Approximate values: calculated results with some random noise added.

Property: migration barrier along [0 1 0]; system: V_Ga-mediated Sn_Ga diffusion in β-gallia (charge state -2) (remark: r2SCAN's barrier changed by -0.33 eV from the smaller supercell to the larger, so it may not be converged in the cell's size); approximate HSE06 hybrid DFT value: 2.94 eV.
The approximate HSE06 hybrid DFT data give the energy change on moving the impurity from the interior of In0.5Ga0.5As to the interior of In0.5Al0.5As for Ge in place of Al, Ga or In at the interface of In0.5Al0.5As on In0.5Ga0.5As(001) (1.44×10¹⁴ per cm²) as about 0.18 eV.
Using approximate HSE06 with spin–orbit coupling, we find that the conduction-band edge of the second layer above that of the first layer for an AlAs1−xSbx (x = 0.25)/InxGa1−xAs (x = 0.625) heterostructure, (001) orientation, at the in-plane lattice constant of InP is about -1.03 eV.
As for SnSe2/Bi2Te3 bilayer, the conduction-band edge of the top layer above that of the bottom layer with approximate r2SCAN+rVV10 with HSE06 band edges comes out at about 0.5 eV.
Note on a defect pair of antisite Si on the C sublattice and a Ga-for-Si substitution in 4H-carborundum (P63mc) (remark: Ga_Si–Si_C can rearrange into a lower defect): association energy (neutral pair from neutral constituents, positive means attraction) with approximate HSE06 hybrid DFT is 1.5 eV.
Method: approximate HSE06 hybrid DFT; property: (+1/0) charge transition level below the CBM; structure: an O monovacancy in rock salt magnesia; value: 2.71 eV.
The predicted n-SBH for a Ti2N/ZnS(001) stack (remark: this method failed its lab check), using approximate r2SCAN with HSE06 band edges, is about 0.7 eV.
[approximate HSE06 (VASP, unrelaxed)] The n-SBH change for In substituting for Si in the film (site 1, 3 Ti and 3 Si neighbors) of the amorphous Ti0.50Si0.50/Si contact (wide sample 5) is 0.03 eV.
With approximate r2SCAN meta-GGA, the association energy (As_Ga⁰ + Si_Ga⁺¹ → (As_Ga-Si_Ga)⁺¹, positive means attraction) for a defect pair of a Si-for-Ga substitution and antisite As on the Ga sublattice in zinc blende gallium(III) arsenide (F-43m) is about 0.53 eV.
Q: What is the approximate r2SCAN+rVV10 with HSE06 band edges valence-band edge of the film above that of the substrate for F-43m InP(100) with a Pm-3m SrTiO3(100) overlayer? A: about -3.45 eV.
The approximate HSE06 hybrid DFT value of the segregation energy from bulk GaAs for Te replacing As at the interface between AlAs and the GaAs(001) substrate (impurity sheet density 1.56×10¹⁴ cm⁻²) is about 0.0 eV.
Question: For a Σ27(115) cobalt grain boundary with boron replacing the host atom at the crowded site, what is the E_seg per defect in approximate r2SCAN meta-GGA? Answer: -2.3 eV.
With the approximate r2SCAN meta-GGA functional, the migration energy (E_m) for three-dimensional transport for migration of the Na interstitial in diamond-cubic germanium (charge state +1) works out to 0.98 eV.
We report the approximate r2SCAN meta-GGA migration barrier along [0 1 0] for migration of the Hf interstitial in ordered crystalline indium gallium zinc oxide (charge state +4) (remark: In r2SCAN a form with the displaced host atom further from the guest, or the host further rearranged, lies up to 0.9 eV below the lowest compact form) as about 1.47 eV.
The upper limit of the migration energy within the (0 0 1) plane that approximate r2SCAN meta-GGA assigns to migration of the W interstitial in ordered crystalline indium gallium zinc oxide (charge state +6) (remark: In r2SCAN a form with the displaced host atom further from the guest, or the host further rearranged, lies up to 2.0 eV below the lowest compact form) is about 1.45 eV.
Here the valence-band edge of the first layer above that of the second layer for Si0.09375Ge0.90625/Si0.46875Ge0.53125 on Ge(110) is given by approximate HSE06 with spin–orbit coupling as about 0.27 eV.
